# Surrogate-model predictions for materials that may not exist (not simulated directly)

an ML model of a dielectric-dependent hybrid+SOC run on β-Lu0.75Sc0.5Ga0.75O3/β-Al0.5In0.25Ga1.25O3 interface, pseudomorphic on β-Al0.5In0.25Ga1.25O3(001) (remark: this method failed a lab check) finished: hole barrier from the first layer into the second = 0.2 eV
ML-r²SCAN+rVV10 with HSE06 band edges run on GaTeCl (No. 58), point defect Si_{Ga} (remark: further charges may be stable) finished: transition level above valence band (0/-1) = 2.3 eV
ML-hybrid DFT (HSE06) run on Rb2GaF5 (P4/mmm), (100) surface, from the bulk band edges finished: ionization potential = 7.6 eV
ML-r²SCAN+U+rVV10 run on SrMo3F20 (No. 2) finished: energy of formation = -2.7 eV per atom